{"compound": "CaMg5As4", "space_group": "No. 164", "system": "at 300 K", "method": "ML-DFT (r2SCAN)", "isotopically pure lattice thermal conductivity [W/(m K)]": 2.20}
{"compound": "NaSiTaO5", "space_group": "No. 15", "method": "ML-DFT (r2SCAN)", "hole mass [m_e]": 3.22}
{"compound": "LaWAs", "space_group": "No. 12", "system": "(001) facet", "method": "ML-DFT (r2SCAN)", "surface energy [J/m2]": 0.85}
{"compound": "TiIr on top of 3C-SiC(110)", "method": "ML-DFT (r2SCAN)", "interface energy [J/m²]": 1.48}
{"compound": "K4Ge3Sb", "space_group": "No. 19", "system": "(001) facet", "method": "ML-DFT (r2SCAN)", "adsorption energy of H by r2SCAN [eV]": 0.21}
{"compound": "SbCrO5", "space_group": "No. 85", "method": "ML-r2SCAN+U+rVV10", "mean linear thermal expansion at 300 K [ppm/K]": 13.4}
{"compound": "MnFeHfN3", "space_group": "Pnma", "method": "ML-DFT (r2SCAN)", "plasma frequency [eV]": 1.49}
{"compound": "SnTeS2O2", "space_group": "No. 33", "system": "neutral missing Sn atom, Sn-rich", "method": "ML-DFT (r2SCAN)", "formation energy [eV]": 3.49}
{"compound": "C11H9ClN2O4", "space_group": "P-1", "method": "ML-DFT (r2SCAN)", "electron effective mass [m_e]": 7.7}
{"compound": "amorphous As41Si19Ga15Te18Se7", "method": "ML-hybrid DFT (HSE06)", "remark": "a learned potential made the glass", "predicted gap without tail states [eV]": 1.78}
{"compound": "orthorhombic AgGaS2", "system": "substitutional Zn on the Ga site", "method": "ML-r2SCAN with HSE06 band edges", "remark": "further charges may be stable", "transition level above valence band (0/-1) [eV]": 0.28}
{"compound": "Ti3Ga on top of InAlAs2(001)", "method": "ML-r2SCAN with HSE06 band edges", "remark": "this method failed a lab check", "electron barrier [eV]": 0.47}
{"compound": "C13SbN2H11Br2", "space_group": "No. 8", "method": "ML-r2SCAN+rVV10", "formation energy [eV/atom]": -0.05}
{"compound": "Zr2Zn2AgPd", "space_group": "No. 12", "method": "ML-DFT (r2SCAN)", "predicted band gap [eV]": 0.00}
{"compound": "SrGd2O4", "space_group": "Pnma", "method": "ML-DFT (r2SCAN)", "mean linear thermal expansion at 300 K [ppm/K]": 11.2}
{"compound": "Hf4NiZn", "space_group": "No. 124", "method": "ML-r2SCAN, from the Fermi surface", "mean plasma frequency [eV]": 2.64}
{"compound": "ordered Cs2AgAs0.5P0.5", "space_group": "No. 43", "method": "ML-r2SCAN+rVV10", "hole mass [m_e]": 2.36}
{"compound": "RhSi on top of 3C-SiC(110)", "method": "ML-DFT (r2SCAN)", "interface energy [J/m²]": 2.18}
{"compound": "Ag2GeS3", "space_group": "No. 36", "system": "H interstitial, in the growth that favours it most", "method": "ML-r2SCAN with HSE06 band edges", "remark": "further charges may be stable", "formation energy with Fermi level in mid gap [eV]": 1.03}
{"compound": "ML ZrS2/Bi(01-12) interface", "method": "ML-r2SCAN+rVV10", "unrelaxed work of separation [J/m²]": 0.38}
{"compound": "amorphous S49Mg27Zn19Ga5 oxide", "method": "ML-r2SCAN+rVV10", "remark": "a learned potential made the glass", "density [g/cm³]": 3.31}
{"compound": "Co2GaGe", "space_group": "P21", "system": "(100) surface", "method": "ML-DFT (r2SCAN)", "work function [eV]": 4.56}
{"compound": "P63/mmc InSe(0001) on P6/mmm Li3N(10-10)", "method": "ML-r2SCAN+rVV10", "remark": "this method failed a lab check", "work of separation [J/m²]": 0.39}
{"compound": "ML WSSe (S side down)/V(100) interface", "method": "ML-r2SCAN+rVV10", "unrelaxed work of separation [J/m²]": 3.45}